amorphous Ge22Sb32Si46 | ML-HSE (remark: a learned potential made the glass) | estimated band gap (tail states excluded): 1.56 eV
Si32.8Ti3.6O45.2N18.4 glass | ML-HSE (remark: a learned potential made the glass) | estimated band gap (tail states included): 3.21 eV
bismuth-tellurium-sulfur glass (9 at.% Bi, 19 at.% Te and 72 at.% S) | ML-HSE (remark: a learned potential made the glass) | estimated band gap (tail states excluded): 1.79 eV
amorphous As67Al33 oxide | ML-r²SCAN (remark: a learned potential made the glass) | estimated band gap (tail states included): 3.51 eV
amorphous Si73Ta19Y8 oxynitride with 36% N | ML-r²SCAN (remark: a learned potential made the glass) | estimated band gap (tail states included): 2.55 eV
Sr20.2Si16.9Ta4.1O48.3N10.6 glass | ML-r²SCAN (remark: a learned potential made the glass) | estimated band gap (tail states included): 3.32 eV
germanium-arsenic-selenium-sulfur glass (7 at.% Ge, 30 at.% As, 54 at.% Se and 9 at.% S) | ML-HSE (remark: a learned potential made the glass) | estimated band gap (tail states excluded): 2.33 eV
Mg-Si-Ti-O glass (cation ratio Mg:Si:Ti = 59:27:14) | ML-r²SCAN (remark: a learned potential made the glass) | estimated band gap (tail states included): 3.40 eV